These calculated values have been blurred a little, so none is exact

Within approximate HSE06, an empty Ge lattice site in the first coordination shell of Sb on the Ge sublattice in germanium is found to have a neutral complex dissociation energy of 2.11 eV.
Within approximate HSE06, Mg substituting for Si paired with Sc in place of one Si atom in 4H-SiC (P63mc) is found to have a binding energy (positive if they attract) (Mg_Si(0) + Sc_Si(-1) → Mg_Si–Sc_Si(-1)) of 0.19 eV.
Within approximate HSE06, Fe replacing a Ga atom beside B replacing a Ga atom in alpha-GaN is found to have an energy gain upon B_Ga(0) + Fe_Ga(-1) → B_Ga–Fe_Ga(-1) of 0.35 eV.
Within approximate HSE06, the C_O substitutional defect and Si on the Hf sublattice on neighbouring sites in HfZrO4 (Pc) (an ordered alloy) is found to have a binding energy (positive if they attract) (C_O(+1) + Si_Hf(0) → C_O–Si_Hf(+1)) of 2.57 eV.
A single Mg atom replacing Hf with C occupying one O site as its nearest neighbour in monoclinic HfO2 was studied in approximate HSE06 (remark: the host may rearrange around C_O–Mg_Hf(+4); C_O–Mg_Hf(+4) may not be converged; the host may rearrange around C_O(+6); C_O(+6) may not be converged), where its binding energy (positive if they attract) (C_O(+6) + Mg_Hf(-2) → C_O–Mg_Hf(+4)) equals 4 eV.
Within approximate r2SCAN, the As interstitial carrying total charge -1 in diamond (remark: The program warned of excitonic_instability at the lowest form or on the highest hop, so an electronic state may not be the lowest; At the highest saddle the closed shell isn't the lowest electronic state; If the spin changes on the way, to 2 unpaired electrons, the barrier in r2SCAN could be as low as 7.31 eV; If the spin changes on the way, to 2 unpaired electrons, the barrier in HSE06 could be as low as 7.57 eV) is found to have a migration enthalpy (in all three dimensions) of 8.22 eV.
Within approximate HSE06, the C_O-Ti_Al pair in sapphire (Al2O3) is found to have a binding energy (positive if they attract) (C_O(0) + Ti_Al(+1) → C_O–Ti_Al(+1)) of 0.5 eV.
A complex of the Ca-on-Ga substitution and F occupying one O site at nearest-neighbour separation in β-Ga2O3 was studied in approximate HSE06, where its binding energy evaluated at mid-gap equals 0.98 eV.
The C_O-Ga_Si complex in alpha-quartz SiO2 was studied in approximate HSE06 (remark: C_O–Ga_Si(+3) can rearrange into a lower defect; C_O–Ga_Si(+3) may not be converged; C_O–Ga_Si(+1) has rearranged away from the named sites; C_O–Ga_Si can rearrange into a lower defect; the host may rearrange around C_O–Ga_Si(+3)), where its distance of the +3/+1 level below the conduction band equals 6.05 eV.
Nitrogen replacing an oxygen atom beside chlorine replacing an oxygen atom in monoclinic ZrO2 was studied in approximate HSE06 (remark: the host may rearrange around Cl_O–N_O(+2)), where its E(+2/0) − E_VBM equals 2.36 eV.
Within approximate HSE06, a complex of boron at a silicon site and hafnium at a silicon site in β-Si3N4 (remark: some electrons of B_Si–Hf_Si(-2) may be the host's own) is found to have a E(-1/-2) − E_VBM of 5.24 eV.
A single As atom replacing Ga next to Mg substituting for Ga in zinc-blende GaAs was studied in approximate HSE06, where its 0/-1 level relative to the VBM equals 1.1 eV.
Within approximate HSE06, the 1NN complex of F occupying one O site with a single Ag atom replacing Zn in wurtzite ZnO is found to have a pair binding energy (Ag_Zn(0) + F_O(+1) → Ag_Zn–F_O(+1)) of 0.49 eV.
Within approximate HSE06, substitutional Hf on the In site next to substitutional N on the O site in c-In2O3 (remark: Hf_In–N_O(+3) has rearranged away from the named sites) is found to have a +3/+2 level relative to the VBM of 0.88 eV.
S substituting for P directly beside a vacant In site in zinc-blende InP was studied in approximate HSE06 (remark: S_P–v_In can rearrange into a lower defect; v_In can rearrange into a lower defect), where its energy released by the reaction S_P(+1) + v_In(-1) → S_P–v_In(0) equals 0.99 eV.
Within approximate HSE06, the N_O substitutional defect directly beside the H_i defect in hexagonal La2O3 (P-3m1) (remark: the host may rearrange around N_O–H_i(+6); N_O–H_i(+6) may not be converged; the host may rearrange around N_O(+5); N_O(+5) may not be converged) is found to have a stabilization energy of the pair in N_O(+5) + H_i(+1) → N_O–H_i(+6) of -0.06 eV.
Within approximate HSE06, the Hf_Ge-P_Ge pair in α-quartz GeO2 (remark: the host may rearrange around Hf_Ge–P_Ge(-1)) is found to have a ε(+1/-1) − E_V of 5.11 eV.
A complex of Cl at a site normally held by Te and an empty Zn lattice site at nearest-neighbour separation in zinc-blende ZnTe was studied in approximate HSE06, where its fixed-charge binding energy (q = 0) equals 0.77 eV.
Zr migration by the vacancy mechanism in Ti (P63/mmc) (hcp, on Ti's site, paired with a vacancy of Ti) was studied in approximate r2SCAN, where its kinetic barrier to long-range diffusion (in all three dimensions) equals 0.69 eV.
Within approximate r2SCAN, the -2 state of Zn on the Mg site paired with a Mg vacancy in MgO (rock-salt) (remark: 1 of the search's elastic bands or relaxations gave no result, which could hide a lower path) is found to have a migration barrier (in all three dimensions) of 1.85 eV.
Within approximate HSE06, S on P's site next to Te on P's site in 3C-GaP (remark: the host may rearrange around S_P–Te_P(0)) is found to have a +2/0 level, VBM-referenced of 1.92 eV.
Within approximate HSE06, substitutional Se on the S sublattice beside F replacing a S atom in 2H-MoS2 (P63/mmc) (remark: F_S–Se_S(0) has its parts in two layers; F_S–Se_S(-1) has its parts in two layers) is found to have a E(0/-1) − E_VBM of 1.73 eV.
The Se_As–V_As complex with charge +2 in AlAs (F-43m) (zinc-blende) was studied in approximate HSE06 (remark: The guest and the vacancy have formal charges of one sign, so they may repel, and be kept together only by the definition), where its migration barrier (in all three dimensions) equals 2.88 eV.
A Si_Sc substitution next to substitutional silicon on the scandium sublattice in cubic Sc2O3 was studied in approximate HSE06 (remark: the host may rearrange around Si_Sc–Si_Sc(+4)), where its binding energy (attraction positive) for Si_Sc(+1) + Si_Sc(+1) + 2 h⁺ → Si_Sc–Si_Sc(+4) equals 0.7 eV.